Source of all values: a machine-learned model estimating the named method's output, not calculations or measurements. Some random noise has been added.

Property: bulk-to-interface segregation energy; system: an extra Na atom between lattice sites at the junction of Ca and Si(100) (remark: an idealized interface); surrogate r²SCAN value: -0.9 eV.
The predicted work of separation (relaxed separated slabs minus the joined interface, per unit area, with the impurity on its preferred side) for Au(111) on SnO₂(110) with 3.5 atoms/nm² of F trapped beneath the film (remark: not checked against measurements), using surrogate r²SCAN, is 1.1 J/m^2.
Evaluating the relaxed work of separation (cost per unit area of detaching the film, with the impurity on the more favourable face) for the Pb(111)/Sr-terminated SrVO₃(001) boundary decorated with 10.3 B atoms per square nanometre (remark: this method has passed no lab check, and failed one on pairs that react) with surrogate r2SCAN+rVV10 gives about 1.02 J/m^2.
Question: For the Nb_{Si}-Pd_{i} complex in silicon-I, what is the binding energy (positive if they attract) (between neutral defects) in surrogate HSE06? Answer: about 1.5 eV.
Within surrogate r²SCAN, the segregation energy (dopant energy at the best interface site minus that inside the semiconductor) for the Ag_i defect at the La/Si(111) interface (remark: an idealized interface) comes to -2.96 eV.
Question: For nickel substituting for silicon paired with an iron interstitial defect in zinc blende Si0.5Ge0.5 (alloy in an ordered configuration), what is the binding energy of the complex for neutral defects (positive = bound) in surrogate HSE06? Answer: 1.51 eV.
With the surrogate r²SCAN functional, the segregation energy per atom (most stable interface position minus a position inside the semiconductor) for B on the Ge sublattice at the interface between ScPt₃ and Ge(100) (remark: an idealized interface) works out to 0.2 eV.
